Approximate values from a learned model for real and hypothetical materials:

ML-DFT-r2SCAN gives LaPd3 on In2AsP(110) an interfacial energy per unit area (γ_int) of -0.1 J/m². ML-DFT-r2SCAN predicts that ZrNi2Ga on diamond(001) has an interfacial energy per unit area (γ_int) of 3.7 J/m². ML-DFT-r2SCAN gives 6H-SiC(0001) contacted by W2B an interfacial energy per unit area (γ_int) of 2.9 J/m². ML-DFT-r2SCAN predicts that 3C-SiC(001) contacted by AuZn has an interfacial energy per unit area (γ_int) of 1.3 J/m². ML-DFT-r2SCAN gives H-terminated diamond(001) contacted by Ta3Sn an interfacial energy per unit area (γ_int) of 1.7 J/m². ML-DFT-r2SCAN predicts that Er3Si5 on BP(110) has an interfacial energy per unit area (γ_int) of 0.8 J/m². ML-DFT-r2SCAN gives Rh2Sb on GaN(000-1) an interfacial energy per unit area (γ_int) of 1.6 J/m². ML-DFT-r2SCAN gives InGaAs2(110) contacted by ScNi2 an interfacial energy per unit area (γ_int) of 0.2 J/m². ML-DFT-r2SCAN gives GaAs(110) contacted by TaMoN an interfacial energy per unit area (γ_int) of 0.6 J/m². ML-DFT-r2SCAN gives ScPt3 on Si(111), with segregated Cl an interfacial energy per unit area (γ_int) of -0.2 J/m². ML-DFT-r2SCAN gives 3C-SiC(110) contacted by VGe2 an interfacial energy per unit area (γ_int) of 2.4 J/m². ML-DFT-r2SCAN predicts that ZnS(001) contacted by Ru2B3 has an interfacial energy per unit area (γ_int) of 1.5 J/m². ML-DFT-r2SCAN predicts that CdZnTe2(110) contacted by NbB has an interfacial energy per unit area (γ_int) of 1.7 J/m². ML-DFT-r2SCAN gives ZnSe(001) contacted by YGe an interfacial energy per unit area (γ_int) of -1.1 J/m². ML-DFT-r2SCAN gives Si(110) contacted by ScSb, with W segregated at the interface an interfacial energy per unit area (γ_int) of 1.0 J/m². ML-DFT-r2SCAN gives c-BN(001) contacted by YIn3 an interfacial energy per unit area (γ_int) of 3.5 J/m².